Estimates for ideal, clean interfaces

OsB2(210) covered by Os(0001); ML-estimated r²SCAN+rVV10 (remark: this method has passed no lab check, and failed one on pairs that react); interfacial work of separation: 4.17 J m-2
P6/mmm MgB2(10-10) on P-3m1 CaZn2P2(0001); ML-estimated r²SCAN+rVV10 (remark: this method failed a lab check: work of separation); interfacial work of separation: 1.97 J m-2
P42/mnm Ti2N(110) grown on Fm-3m TiC(100); ML-estimated r²SCAN+rVV10; interfacial work of separation: 3.67 J m-2
I4/mmm Sr4As2O(001) grown on I4/mmm Cs2HgO2(001); ML-estimated r²SCAN+rVV10; interfacial work of separation: 0.5 J m-2
GaN(10−10) covered by Zr(0001); ML-estimated r²SCAN+rVV10 (remark: this method failed its lab check); interfacial work of separation: 3.1 J m-2
Pnma Cr3C2(100) on P63/mmc RhTe(10-10); ML-estimated r²SCAN+rVV10; interfacial work of separation: 2.61 J m-2
MgCO3(10−14) covered by Y(0001); ML-estimated r²SCAN+rVV10 (remark: this method failed a lab check: a work of adhesion's change between two substrates); interfacial work of separation: 0.82 J m-2
Fd-3m LuRh2(111) grown on Pm-3m Ti3InN(111); ML-estimated r²SCAN+rVV10; interfacial work of separation: 4.95 J m-2
Pmmn CuTe(001) grown on I-42m Cu2HgSiTe4(001); ML-estimated r²SCAN+rVV10 (remark: this method failed a lab check: work of separation); interfacial work of separation: 0.3 J m-2
Im-3m W(111) grown on P6/mmm HfB2(10-11); ML-estimated r²SCAN+rVV10; interfacial work of separation: 4.1 J m-2
R-3m HgIn(10-14) grown on P-3m1 SrZn2P2(0001); ML-estimated r²SCAN+rVV10 (remark: this method failed a lab check: work of separation); interfacial work of separation: 0.87 J m-2
Sr-terminated SrHfO3(010) covered by Ba(110); ML-estimated r²SCAN+rVV10 (remark: this method failed a lab check: a work of adhesion's change between two substrates); interfacial work of separation: 0.81 J m-2
P4/mmm MnPd(001) grown on Pm-3m YZn(100); ML-estimated r²SCAN+rVV10; interfacial work of separation: 3.2 J m-2
P63/mmc Mg(10-10) on P-31m Ta2N(0001); ML-estimated r²SCAN+rVV10; interfacial work of separation: 3.16 J m-2
I4/mmm TiGa3(001) grown on Fm-3m Xe(111); ML-estimated r²SCAN+rVV10 (remark: this method failed a lab check: work of separation); interfacial work of separation: 0.28 J m-2
Pm-3m Sc3InN(110) grown on P-3m1 HfS2(0001); ML-estimated r²SCAN+rVV10 (remark: this method failed a lab check: work of separation); interfacial work of separation: 1.65 J m-2